Output of a DFT surrogate for real and hypothetical materials

When Al2Sc2O7 (aluminum scandium oxide) (space group Fd-3m) is calculated with ML-HSE06 hybrid DFT, the ΔEf is -2.97 eV atom⁻¹.